Task: estimate the ML-DFT (r2SCAN) result for Y$_4$Bi$_4$O$_{11}$F$_2$ (C2/c) (at T = 300 K).
Answer: isotopically pure lattice thermal conductivity 1.79 W m⁻¹ K⁻¹

Task: estimate the ML-DFT (r2SCAN) result for KOsBeH7 (P1) (at 300 K).
Answer: isotopically pure lattice thermal conductivity 1.86 W m⁻¹ K⁻¹

Q: What does ML-DFT (r2SCAN) give for TaNb$_2$Bi$_3$O$_{12}$ (I4$_1$/amd) (temperature: 300)?
A: The isotopically pure average lattice thermal conductivity at room temperature (r2SCAN, BTE) is 1.63 W m⁻¹ K⁻¹.

Task: estimate the ML-r²SCAN+U result for MnZn$_2$F$_6$ (P-31m) (at T = 300 K).
Answer: isotopically pure lattice thermal conductivity 5.0 W m⁻¹ K⁻¹

Q: What does ML-r²SCAN+rVV10 give for Rb$_2$Ce$_2$Zn$_2$SiSe$_7$ (P-1) (temperature: 300)?
A: The isotopically pure average lattice thermal conductivity at room temperature (r2SCAN, BTE) is 0.60 W m⁻¹ K⁻¹.

Q: What does ML-r²SCAN+rVV10 give for NaAuThTe$_3$ (P2/c) (temperature: 300)?
A: The isotopically pure average lattice thermal conductivity at room temperature (r2SCAN, BTE) is 0.59 W m⁻¹ K⁻¹.

Task: estimate the ML-DFT (r2SCAN) result for Na$_3$TaS$_4$ (P-43m).
Answer: isotopically pure average lattice thermal conductivity at room temperature (r2SCAN, BTE) 0.93 W m⁻¹ K⁻¹

Task: estimate the ML-DFT (r2SCAN) result for CaSb$_2$O$_4$ (P4$_2$/mbc) (at T = 300 K).
Answer: isotopically pure lattice thermal conductivity 2.67 W m⁻¹ K⁻¹